Co₅F₆ (C2/m), (110) surface by ML-RPBE → RPBE-calculated adsorption energy E_ads for CH₃ 0.94 eV
PdAs₂ (110) [Pa3̄] on a CuAlO₂ (011̄2) [R3̄m] substrate by ML-r²SCAN+rVV10 with HSE06 band edges (remark: this method failed a lab check) → Schottky barrier to the conduction band 1.89 eV